Calculated results with some random noise added

Task: estimate the approximate HSE06 result for a V_Al vacancy beside Ga at an Al site in wurtzite AlN (remark: Ga_Al–v_Al can rearrange into a lower defect).
Answer: energy of the -1/-2 transition below the conduction band bottom 3.23 eV

Task: estimate the approximate HSE06 result for aluminum in place of one silicon atom next to a Ga_Si substitution in α-quartz SiO2 (remark: the host may rearrange around Al_Si–Ga_Si(+1)).
Answer: charge transition level (+1/0) below the conduction band minimum 7.65 eV

Task: estimate the approximate HSE06 result for Cd on Ga's site next to Zn on Ga's site in wurtzite GaN.
Answer: -1/-2 level below the conduction band minimum 1.52 eV

Task: estimate the approximate HSE06 result for a complex of a vacancy left by a missing O atom and Al substituting for Hf at nearest-neighbour separation in ferroelectric orthorhombic HfO2.
Answer: CBM-referenced depth of ε(+2/+1) 5.22 eV

Task: estimate the approximate HSE06 result for a complex of S at a site normally held by Si and Pt on the Si sublattice at nearest-neighbour separation in c-Si.
Answer: transition level below conduction band (0/-2) 0.39 eV

Task: estimate the approximate HSE06 result for a complex of Mg replacing an Al atom and Si substituting for Al in θ-Al2O3.
Answer: CBM-referenced depth of ε(+1/0) 6.3 eV